Values estimated by a neural network (not first-principles results).

We ran ML-r2SCAN+rVV10 with HSE06 band edges on the trigonal Ge2Sb2Te5 (0001)/orthorhombic LaFeO3 (001) heterojunction, coincidence cell 2 and found that its hole barrier from the film into the substrate is 1.8 eV. We ran ML-r2SCAN+rVV10 with HSE06 band edges on the rhombohedral NaYS2 (10-14)/orthorhombic SrNb6O16 (010) heterojunction and found that its hole barrier from the film into the substrate is 1.5 eV. We ran ML-r2SCAN+rVV10 with HSE06 band edges on Fd-3m Si(111) on P63/mmc GaS(0001) and found that its hole barrier from the film into the substrate is 0.8 eV. When P63/mmc InGaO3(11-20) on I-42m Cu2HgSiTe4(001) is calculated with ML-r2SCAN+rVV10 with HSE06 band edges, the hole barrier from the film into the substrate is -2.4 eV. When the tetragonal Bi2O2Te (112)/CaFe2O4-type SrY2O4 (001) heterojunction is calculated with ML-r2SCAN+rVV10 with HSE06 band edges, the hole barrier from the film into the substrate is 2.3 eV. When the cubic InAs (110)/TiO2 (100) (P42/mnm) heterojunction is calculated with ML-r2SCAN+rVV10 with HSE06 band edges, the hole barrier from the film into the substrate is 2.6 eV. We ran ML-r2SCAN+rVV10 with HSE06 band edges on C2/m SrBi2O4(100) on Pnma CaSnO3(100) and found that its hole barrier from the film into the substrate is 1.7 eV. We ran ML-r2SCAN+rVV10 with HSE06 band edges on P42/mnm SnO2(110) on I4/mmm Sr3Ti2O7(001), fit 2 and found that its hole barrier from the film into the substrate is -2.1 eV. We ran ML-r2SCAN+rVV10 with HSE06 band edges on P41212 SiO2(001) on P42/mnm TiO2(100) and found that its hole barrier from the film into the substrate is -1.1 eV. We ran ML-r2SCAN+rVV10 with HSE06 band edges on the tetragonal LaCuOS (102)/orthorhombic Sr2Ta2O7 (010) heterojunction and found that its hole barrier from the film into the substrate is 3.4 eV. When the rhombohedral CdCN2 (01-12)/rhombohedral LaAlO3 (01-12) heterojunction, coincidence cell 3 is calculated with ML-r2SCAN+rVV10 with HSE06 band edges, the hole barrier from the film into the substrate is 0.8 eV. We ran ML-r2SCAN+rVV10 with HSE06 band edges on the hexagonal PrBr3 (10-11)/rhombohedral RbLaO2 (10-14) heterojunction (remark: 4f levels left out) and found that its hole barrier from the film into the substrate is -2.0 eV. We ran ML-r2SCAN+rVV10 with HSE06 band edges on the trigonal La2O3 (0001)/tetragonal ZnP2 (001) heterojunction and found that its hole barrier from the film into the substrate is -2.0 eV. When P-3m1 SnSe2(0001) on Fm-3m K2O(111) is calculated with ML-r2SCAN+rVV10 with HSE06 band edges, the hole barrier from the film into the substrate is -0.5 eV. When P-4m2 InGaSb2(100) [zincblende (110)] on P63/mmc InGaO3(0001) is calculated with ML-r2SCAN+rVV10 with HSE06 band edges, the hole barrier from the film into the substrate is 3.4 eV. We ran ML-r2SCAN+rVV10 with HSE06 band edges on P63cm YInO3(10-10) on Cmc21 HfGeTe4(010) and found that its hole barrier from the film into the substrate is -2.2 eV. We ran ML-r2SCAN+rVV10 with HSE06 band edges on the zircon-type NbBO4 (100)/hexagonal MoSe2 (0001) heterojunction and found that its hole barrier from the film into the substrate is -3.5 eV. We ran ML-r2SCAN+rVV10 with HSE06 band edges on Fdd2 Ag2O3(010) on F-43m TaRuSb(110) and found that its hole barrier from the film into the substrate is -1.1 eV. We ran ML-r2SCAN+rVV10 with HSE06 band edges on the cubic BaF2 (111)/cubic Ge (111) heterojunction and found that its hole barrier from the film into the substrate is -5.5 eV. When the rhombohedral InGaZnO4 (11-20)/orthorhombic PdF4 (100) heterojunction is calculated with ML-r2SCAN+rVV10 with HSE06 band edges, the hole barrier from the film into the substrate is 1.0 eV. We ran ML-r2SCAN+rVV10 with HSE06 band edges on the cubic ScPdSb (110)/hexagonal MoSe2 (0001) heterojunction and found that its hole barrier from the film into the substrate is 1.1 eV. We ran ML-r2SCAN+rVV10 with HSE06 band edges on the rhombohedral NaInS2 (10-14)/monoclinic As2Te3 (001) heterojunction and found that its hole barrier from the film into the substrate is -1.3 eV. We ran ML-r2SCAN+rVV10 with HSE06 band edges on the tetragonal InPS4 (100)/rhombohedral GeTe (11-20) heterojunction, coincidence cell 2 and found that its hole barrier from the film into the substrate is -2.1 eV. When the cubic Rb2S (111)/C-type Ho2O3 (100) heterojunction is calculated with ML-r2SCAN+rVV10 with HSE06 band edges (remark: 4f levels left out), the hole barrier from the film into the substrate is 1.5 eV. When the tetragonal ZnSnP2 (100)/cubic C (110) heterojunction, coincidence cell 3 is calculated with ML-r2SCAN+rVV10 with HSE06 band edges, the hole barrier from the film into the substrate is 0.6 eV. We ran ML-r2SCAN+rVV10 with HSE06 band edges on R-3m CdCl2(0001) on I-42d CuAlTe2(103) and found that its hole barrier from the film into the substrate is -3.4 eV. We ran ML-r2SCAN+rVV10 with HSE06 band edges on the monoclinic ZnAs2 (100)/monoclinic Lu2WO6 (101) heterojunction, coincidence cell 2 and found that its hole barrier from the film into the substrate is 3.9 eV. When P-3m1 MgCl2(0001) on Fm-3m LiI(110) is calculated with ML-r2SCAN+rVV10 with HSE06 band edges, the hole barrier from the film into the substrate is -2.8 eV. When the tetragonal Sm2O2Te (101)/cubic CdTe (110) heterojunction is calculated with ML-r2SCAN+rVV10 with HSE06 band edges (remark: 4f levels left out), the hole barrier from the film into the substrate is 0.4 eV. When Fm-3m RbBr(110) on P4/nmm PbBrF(001) is calculated with ML-r2SCAN+rVV10 with HSE06 band edges, the hole barrier from the film into the substrate is 0.6 eV. When the trigonal MgBr2 (0001)/hexagonal MgTe (11-20) heterojunction is calculated with ML-r2SCAN+rVV10 with HSE06 band edges, the hole barrier from the film into the substrate is -2.0 eV. We ran ML-r2SCAN+rVV10 with HSE06 band edges on the zircon-type CaCrO4 (101)/orthorhombic PtF4 (010) heterojunction and found that its hole barrier from the film into the substrate is 0.8 eV.